Neither calculated nor measured, every value below is a machine-learned model's estimate of what the named method would find. Some random noise has been added.

For the Ta_i defect where La$_3$Se$_4$ meets Ge(001) (remark: an idealized interface), we find the ML-DFT (r2SCAN) interfacial segregation energy (energy at the preferred interface site, taking the semiconductor interior as zero) to be -1.9 eV.
As for hafnium at an interstitial site at the interface between Co and SiGe(110) (remark: an idealized interface), the bulk-to-interface transfer energy (dopant energy at the best interface site minus that in the semiconductor) with ML-DFT (r2SCAN) comes out at -3.2 eV.
The ML-DFT (r2SCAN) number for the dopant segregation energy (positive if the dopant prefers the semiconductor interior to every interface site) of an interstitial vanadium atom sitting between the HfSi film and the SiGe(110) surface (remark: an idealized interface) is -2.89 eV.
The solute segregation energy (energy with the dopant at its preferred interface site less that with it in the semiconductor) for substitutional phosphorus on the Si site at the interface between NbPt$_2$ and Si(111) (remark: an idealized interface), according to ML-DFT (r2SCAN), is about -0.89 eV.
In the ML-DFT (r2SCAN) description of substitutional sulfur at the Na/Si(110) interface (remark: an idealized interface), the segregation energy (minimum dopant energy over interface sites minus its energy within the semiconductor) is -2.7 eV.
We consider the CoSi/Si(111) heterointerface hosting an interstitial niobium atom (remark: an idealized interface), for which the ML-DFT (r2SCAN) solute segregation energy (energy with the dopant at its preferred interface site less that with it in the semiconductor) is -1.8 eV.
Within ML-DFT (r2SCAN), the best-site segregation energy for an extra fluorine atom between lattice sites at the plane of contact between VSi$_2$ and SiGe(001) (remark: an idealized interface) comes to about -1.5 eV.
The short answer is that the ML-DFT (r2SCAN) segregation energy (minimum dopant energy over interface sites minus its energy within the semiconductor) for gallium on the Si sublattice sitting between the CoSi$_2$ film and the SiGe(110) surface (remark: an idealized interface) is -0.43 eV.
The short answer is that the ML-DFT (r2SCAN) interfacial dopant segregation energy for zinc substituting for Si at the interface of Si(111) with an overlayer of Ti$_2$Ga$_3$ (relaxed from COD 1522704) (remark: an idealized interface) is -1.4 eV.
This section concerns the ErAu (relaxed from COD 1510124)/Si(111) interface with a single tantalum interstitial (remark: an idealized interface), whose interfacial segregation energy (energy at the preferred interface site, taking the semiconductor interior as zero) in ML-DFT (r2SCAN) is -1.60 eV.
The ML-DFT (r2SCAN) value of the solute segregation energy (energy with the dopant at its preferred interface site less that with it in the semiconductor) for a single phosphorus atom replacing Si at the plane of contact between Hf$_5$Ge$_3$ and Si(111) (remark: an idealized interface) is -0.9 eV.
For reference, the ML-DFT (r2SCAN) dopant segregation energy (positive if the dopant prefers the semiconductor interior to every interface site) for the Cd (hcp)/SiGe(001) heterointerface hosting an extra niobium atom between lattice sites (remark: an idealized interface) is about -1.0 eV.
Based on ML-DFT (r2SCAN), the interface segregation energy (lowest-energy interface site minus semiconductor bulk site) for a substitutional antimony atom at the Si(110) face beneath a layer of Ni$_3$B (remark: an idealized interface) is estimated at -1.23 eV.
